Surrogate-model predictions

We ran surrogate HSE06 on substitutional K on the Ge sublattice paired with S in place of one O atom in quartz-type GeO2 (remark: shallow levels aren't counted) and found that its +2/+1 level relative to the VBM is 1.85 eV.
When Fe on Si's site next to interstitial F in α-quartz SiO2 (space group P3221) is calculated with ML-HSE06, the pair binding energy for a Fermi level at mid-gap is -0.56 eV.
We ran ML-estimated r2SCAN on Ba(Ca) diffusing via V(Ca) in the -2 charge state in CaF2 (fluorite-type) and found that its energy barrier for diffusion (excluding formation) is 2.5 eV.
We ran ML-estimated HSE06 on S on Si's site next to a vacancy of Si in zinc-blende SiGe (an ordered alloy) and found that its binding energy (positive if they attract) (between neutral defects) is 1.7 eV.
We ran ML-estimated HSE06 on interstitial Sb diffusion in LaAlO3 (space group R-3c) (rhombohedral, charge +1) and found that its diffusion barrier is 1.11 eV.
We ran ML-estimated HSE06 on the F_S-Si_W pair in 2H-WS2 (space group P63/mmc) and found that its complex binding energy for total charge 0 is 1.28 eV.
When a nearest-neighbor pair of interstitial Co and Se on the O site in ferroelectric orthorhombic HfO2 is calculated with ML-HSE06, the complex binding energy with E_F at the host's own trapped hole's level is -2.46 eV.
When Cr atom at an interstitial site carrying total charge +2 in HfZrO4 (ordered ferroelectric) is calculated with surrogate HSE06, the migration enthalpy is 2.32 eV.
We ran estimated HSE06 on Mn on the Ga sublattice and one Sr atom in place of a host In atom side by side in crystalline InGaZnO4, with Ga and Zn ordered in rows and found that its binding energy (positive if they attract) (between neutral defects) is 1.15 eV.
We ran surrogate HSE06 on the La_B-Si_B pair in cubic BN and found that its association energy for La_B(0) + Si_B(-1) → La_B–Si_B(-1) is 0.99 eV.
We ran estimated r2SCAN on F on interstitial sites, q = -1 in SrTiO3 (space group I4/mcm) (tetragonal) and found that its migration barrier is 0.97 eV.
We ran ML-predicted r2SCAN meta-GGA on vanadium migration by the interstitial mechanism in SiC (space group F-43m) (3C, charge 0) and found that its migration barrier is 2.27 eV.
When Sn migration by the interstitial mechanism in Y3Al5O12 (space group Ia-3d) (garnet, charge +2) is calculated with ML-r2SCAN, the kinetic barrier to long-range diffusion is 0.93 eV.
When a Cu atom occupying a Si site beside Ca at a Si site in zircon-type ZrSiO4 is calculated with ML-estimated HSE06, the binding energy (positive if they attract) (Ca_Si(-2) + Cu_Si(-3) → Ca_Si–Cu_Si(-5)) is -1.65 eV.
We ran ML-estimated HSE06 on Sn in interstitial configuration with charge 0 in β-Ga2O3 and found that its energy barrier for diffusion (excluding formation) is 0.63 eV.
We ran ML-estimated HSE06 on the Ba_Si-Be_Si pair in β-Si3N4 and found that its binding energy (positive if they attract) (Ba_Si(+1) + Be_Si(0) → Ba_Si–Be_Si(+1)) is 2.74 eV.
When vacancy-assisted Ag on Si sites (with V_Si) in TiSi2 (C54) is calculated with ML-r2SCAN, the migration barrier is 1.34 eV.
When a nearest-neighbor pair of a nitrogen interstitial and iron substituting for aluminum in alpha-Al2O3 is calculated with ML-estimated HSE06, the energy released by the reaction Fe_Al(0) + N_i(+2) → Fe_Al–N_i(+2) is 0.44 eV.
When the nearest-neighbour configuration of Sr occupying one Zr site and the Cu-on-Zr substitution in monoclinic ZrO2 (space group P21/c) is calculated with ML-estimated HSE06 (remark: shallow levels aren't counted), the CBM-referenced depth of ε(0/-1) is 4.36 eV.
We ran ML-estimated HSE06 on B migration by the interstitial mechanism in CdTe (space group F-43m) (zinc-blende, charge 0) and found that its diffusion barrier is 0.87 eV.
When Ga on the In site next to a missing In atom in c-In2O3 is calculated with ML-predicted HSE06 (remark: shallow levels aren't counted), the transition level below conduction band (0/-3) is 0.44 eV.
When the La_Zn-Mn_Zn complex in sphalerite ZnSe is calculated with ML-HSE06, the binding energy (positive if they attract) (La_Zn(+1) + Mn_Zn(-1) → La_Zn–Mn_Zn(0)) is 0.51 eV.
We ran ML-predicted HSE06 on substitutional Sn on the Al site adjacent to one Sc atom in place of a host Al atom in wurtzite AlN and found that its binding energy (positive if they attract) (Sc_Al(0) + Sn_Al(-1) → Sc_Al–Sn_Al(-1)) is 0.31 eV.
We ran ML-HSE06 on the -1 state of F_i in zinc-blende ZnS and found that its long-range migration barrier is 1.2 eV.